* TiCoRuGe in F-43m: ML-DFT (r2SCAN) rms band velocity at the Fermi level 3.56 ×10⁵ m/s
* MnCu7 in Fm-3m: ML-DFT (r2SCAN) rms band velocity at the Fermi level 6.45 ×10⁵ m/s
* Ba2Sr9Cu4Pd4 in P-3m1: ML-DFT (r2SCAN) rms band velocity at the Fermi level 3.42 ×10⁵ m/s
* MoSn2 in P6_222: ML-DFT (r2SCAN) rms band velocity at the Fermi level 2.76 ×10⁵ m/s
* MoRh3B2 in P6/mmm: ML-DFT (r2SCAN) rms band velocity at the Fermi level 5.07 ×10⁵ m/s
* LaNdPd3 in Cmcm: ML-DFT (r2SCAN) rms band velocity at the Fermi level 4.13 ×10⁵ m/s
* HfZn3Ni4 in P4/mmm: ML-DFT (r2SCAN) rms band velocity at the Fermi level 4.83 ×10⁵ m/s
* Sr6HgAs9Pd15Au3 in P-4m2: ML-DFT (r2SCAN) rms band velocity at the Fermi level 4.12 ×10⁵ m/s
* Sc3Ag4 in R-3: ML-DFT (r2SCAN) rms band velocity at the Fermi level 2.91 ×10⁵ m/s
* Y4Ni3Si5 in C2/m: ML-DFT (r2SCAN) rms band velocity at the Fermi level 3.47 ×10⁵ m/s
* Y6Cu5Ga in Cmmm: ML-DFT (r2SCAN) rms band velocity at the Fermi level 4.18 ×10⁵ m/s
* InSn3As in Cc: ML-r2SCAN+rVV10 rms band velocity at the Fermi level 3.84 ×10⁵ m/s
* CsCo24Ge26 in C2: ML-DFT (r2SCAN) rms band velocity at the Fermi level 2.05 ×10⁵ m/s
* Y2MgCo2 in Immm: ML-DFT (r2SCAN) rms band velocity at the Fermi level 2.64 ×10⁵ m/s
* Sc4InS2 in Cmcm: ML-DFT (r2SCAN) rms band velocity at the Fermi level 2.79 ×10⁵ m/s
* Zr2NiSnHg in P21/c: ML-DFT (r2SCAN) rms band velocity at the Fermi level 2.55 ×10⁵ m/s
* Sc2HfNbN4 in P2/m: ML-DFT (r2SCAN) rms band velocity at the Fermi level 6.40 ×10⁵ m/s
* Ni2MnSn in Fm-3m: ML-DFT (r2SCAN) rms band velocity at the Fermi level 6.21 ×10⁵ m/s
* As in Im-3m: ML-DFT (r2SCAN) rms band velocity at the Fermi level 13.0 ×10⁵ m/s
* La6In2Ge in P-62m: ML-DFT (r2SCAN) rms band velocity at the Fermi level 2.38 ×10⁵ m/s
* Zr4CoGa3 in Pmm2: ML-DFT (r2SCAN) rms band velocity at the Fermi level 2.57 ×10⁵ m/s
* La4Fe7Si6 in C2/m: ML-DFT (r2SCAN) rms band velocity at the Fermi level 1.74 ×10⁵ m/s
* Mg3In4 in R-3m: ML-DFT (r2SCAN) rms band velocity at the Fermi level 12.4 ×10⁵ m/s
* SnMo2O7 in Cmmm: ML-DFT (r2SCAN) rms band velocity at the Fermi level 5.43 ×10⁵ m/s